Approximate values from a learned model for materials that may not exist (not simulated directly).

We ran ML-r²SCAN+rVV10 on Ni(111)/MgTiO3(0001) (remark: this method failed a lab check) and found that its separation work is 0.94 J/m^2.
We ran ML-r²SCAN+rVV10 on Cr(110)/B-terminated VB2(0001) (remark: this method failed a lab check) and found that its separation work is 5.18 J/m^2.
When Cu3Au(111)/LiF(110) is calculated with ML-r²SCAN+rVV10 (remark: this method failed a lab check), the separation work is 0.54 J/m^2.
We ran ML-r²SCAN+rVV10 on TiAl(101)/CdF2(110) (remark: this method failed a lab check) and found that its separation work is 2.16 J/m^2.
When Zn(0001)/Mo2N(100) is calculated with ML-r²SCAN+rVV10 (remark: this method failed a lab check), the separation work is 2.21 J/m^2.
When Ni(001)/BAs(110) is calculated with ML-r²SCAN+rVV10 (remark: this method failed a lab check), the separation work is 2.99 J/m^2.
When Mo(110) on N-ended Ti3AlN(001) (antiperovskite structure) is calculated with ML-r²SCAN+rVV10 (remark: this method failed a lab check), the separation work is 3.84 J/m^2.
When Re(0001)/BaF2(110) is calculated with ML-r²SCAN+rVV10 (remark: this method failed a lab check), the separation work is 0.49 J/m^2.
When Pb(001)/LiTaO3(11−20) is calculated with ML-r²SCAN+rVV10 (remark: this method failed a lab check), the separation work is 0.37 J/m^2.
When Ta(110) on Pd2Si(11−21) (Fe2P structure) is calculated with ML-r²SCAN+rVV10 (remark: this method failed a lab check), the separation work is 4.11 J/m^2.
We ran ML-r²SCAN+rVV10 on Pt(001)/B-terminated ScB2(11−21) (remark: this method failed a lab check) and found that its separation work is 4.94 J/m^2.
We ran ML-r²SCAN+rVV10 on Ni(111)/NbB(010) (remark: this method failed a lab check) and found that its separation work is 4.66 J/m^2.
We ran ML-r²SCAN+rVV10 on Tl(0001)/CeO2(110) (remark: this method failed a lab check) and found that its separation work is 0.87 J/m^2.
When Ag(111)/BeO(11−20) is calculated with ML-r²SCAN+rVV10 (remark: this method failed a lab check), the separation work is 0.51 J/m^2.
When Sb(0001)/corundum-type Al2O3(01−12) is calculated with ML-r²SCAN+rVV10 (remark: this method failed a lab check), the separation work is 0.38 J/m^2.
We ran ML-r²SCAN+rVV10 on Ru(0001)/Si-terminated Ti3SiC2(0001) (remark: this method failed a lab check) and found that its separation work is 4.85 J/m^2.
When Cu3Au(111) on LiCl(001) (rock salt structure) is calculated with ML-r²SCAN+rVV10 (remark: this method failed a lab check), the separation work is 0.39 J/m^2.
We ran ML-r²SCAN+rVV10 on CuPd(110)/LaOCl(001) (remark: this method failed a lab check) and found that its separation work is 0.64 J/m^2.
When Na(110)/NaTaO3(120) is calculated with ML-r²SCAN+rVV10 (remark: this method failed a lab check), the separation work is 0.69 J/m^2.
We ran ML-r²SCAN+rVV10 on Mg(0001)/NiSi2(111) (remark: this method failed a lab check) and found that its separation work is 1.77 J/m^2.
We ran ML-r²SCAN+rVV10 on Cu3Au(111)/LiTaO3(10−10) (remark: this method failed a lab check) and found that its separation work is 0.84 J/m^2.
When W(110)/B-terminated ZrB2(0001) is calculated with ML-r²SCAN+rVV10 (remark: this method failed a lab check), the separation work is 6.28 J/m^2.
We ran ML-r²SCAN+rVV10 on Ru(0001)/W2C(101) (remark: this method failed a lab check) and found that its separation work is 4.73 J/m^2.
When Au(111)/LaScO3(100) is calculated with ML-r²SCAN+rVV10 (remark: this method failed a lab check), the separation work is 0.91 J/m^2.
When CuPd(110)/W-terminated W2B(001) is calculated with ML-r²SCAN+rVV10 (remark: this method failed a lab check), the separation work is 4.79 J/m^2.
When Zn(0001)/TiAl-terminated Ti3AlC(111) is calculated with ML-r²SCAN+rVV10 (remark: this method failed a lab check), the separation work is 2.96 J/m^2.
We ran ML-r²SCAN+rVV10 on TiAl(101) on Pd2Si(10−11) (Fe2P structure) (remark: this method failed a lab check) and found that its separation work is 3.15 J/m^2.
When Pb(001)/Ti-terminated CaTiO3(010) is calculated with ML-r²SCAN+rVV10 (remark: this method failed a lab check), the separation work is 0.50 J/m^2.
We ran ML-r²SCAN+rVV10 on Cu(111)/TiC(001) (remark: this method failed a lab check) and found that its separation work is 2.54 J/m^2.
We ran ML-r²SCAN+rVV10 on Zr(0001)/YAlO3(001) (remark: this method failed a lab check) and found that its separation work is 2.26 J/m^2.
When La(111)/WO3(001) is calculated with ML-r²SCAN+rVV10 (remark: this method failed a lab check), the separation work is 3.48 J/m^2.
When Sb(0001)/SnO2(110) is calculated with ML-r²SCAN+rVV10 (remark: this method failed a lab check), the separation work is 0.68 J/m^2.